Surrogate-model predictions

ML-predicted r2SCAN+rVV10 run on P-62m TaN(10-10) on I-42d CuInSe2(103) (remark: this method failed a lab check: work of separation) finished: work of separation = 2.5 J m-2
ML-predicted r2SCAN+rVV10 run on BaMoO3(110) (Pm-3m)/Ta5Ge3(110) (I4/mcm) junction finished: work of separation = 2.6 J m-2
ML-predicted r2SCAN+rVV10 run on Ce(111) bonded to rock salt-structured ZrN(001) (remark: this method has passed no lab check, and failed one on pairs that react) finished: work of separation = 2.4 J m-2
ML-predicted r2SCAN+rVV10 run on MoB2(10-11) (R-3m)/BAsO4(100) (I-4) junction (remark: this method failed a lab check: work of separation) finished: work of separation = 2.6 J m-2
ML-predicted r2SCAN+rVV10 run on WB2(10-12) (P6_3/mmc)/NaBr(100) (Fm-3m) junction (remark: this method failed a lab check: work of separation) finished: work of separation = 0.6 J m-2
ML-predicted r2SCAN+rVV10 run on LaNi2(110) (Fd-3m)/Cs2PtC2(10-10) (P-3m1) junction (remark: this method failed a lab check: work of separation) finished: work of separation = 0.7 J m-2
ML-predicted r2SCAN+rVV10 run on Pm-3m Ti3AlN(100) on Pm-3m BaSnO3(100) (remark: this method failed a lab check: work of separation) finished: work of separation = 3.6 J m-2
ML-predicted r2SCAN+rVV10 run on PtSi(100) (Pnma)/GeTe(100) (Fm-3m) junction (remark: this method failed a lab check: work of separation) finished: work of separation = 1.3 J m-2
ML-predicted r2SCAN+rVV10 run on W(110) (Im-3m)/ZnTe(110) (F-43m) junction (remark: this method failed a lab check: work of separation) finished: work of separation = 1.8 J m-2
ML-predicted r2SCAN+rVV10 run on LiZn(110) (Fd-3m)/Nb3Se4(10-10) (P6_3/m) junction finished: work of separation = 1.3 J m-2
ML-predicted r2SCAN+rVV10 run on BP(111)B (F-43m)/PrCuS2(001) (P2_1/c) junction finished: work of separation = 1.1 J m-2
ML-predicted r2SCAN+rVV10 run on Po(100) (Pm-3m)/Pd7Se4(110) (P2_12_12) junction finished: work of separation = 1.3 J m-2
ML-predicted r2SCAN+rVV10 run on Cu(110) (Fm-3m)/Mo2C(010) (Pbcn) junction finished: work of separation = 3.5 J m-2
ML-predicted r2SCAN+rVV10 run on La(111) (Fm-3m)/Pt2Ge(10-11) (P-62m) junction finished: work of separation = 3.9 J m-2
ML-predicted r2SCAN+rVV10 run on PbSe(111) (Fm-3m)/SrCl2(111) (Fm-3m) junction finished: work of separation = 0.2 J m-2
ML-predicted r2SCAN+rVV10 run on Ir4Si5(100) (P2_1/m)/Rb2TeCl6(111) (Fm-3m) junction (remark: this method failed a lab check: work of separation) finished: work of separation = 0.5 J m-2
ML-predicted r2SCAN+rVV10 run on Zn(0001) bonded to Fe2P-structured Pd2Si(10−11) (remark: this method has passed no lab check, and failed one on pairs that react) finished: work of separation = 2.1 J m-2
ML-predicted r2SCAN+rVV10 run on NbBO4(110) (I4_1/amd)/BaTiO3(210) (P4mm) junction finished: work of separation = 1.1 J m-2
ML-predicted r2SCAN+rVV10 run on Fm-3m LaMg3(110) on Cc Cu2GeS3(010) (remark: this method failed a lab check: work of separation) finished: work of separation = 2.2 J m-2
ML-predicted r2SCAN+rVV10 run on GaAsO4(0001) (P3_121)/MgBr2(0001) (P-3m1) junction finished: work of separation = 0.3 J m-2
ML-predicted r2SCAN+rVV10 run on P63/mmc Be(0001) on P4/nmm LaCuOS(101) (remark: this method failed a lab check: work of separation) finished: work of separation = 1.4 J m-2
ML-predicted r2SCAN+rVV10 run on MgF2(101) (P4_2/mnm)/TiO2(110) (P4_2/mnm) junction finished: work of separation = 0.9 J m-2
ML-predicted r2SCAN+rVV10 run on TiB2(10-12) (P6/mmm)/PdAs2(100) (Pa-3) junction finished: work of separation = 3.1 J m-2
ML-predicted r2SCAN+rVV10 run on P21/m Nb2Se3(10-1) on I41/amd WB(001) finished: work of separation = 1.1 J m-2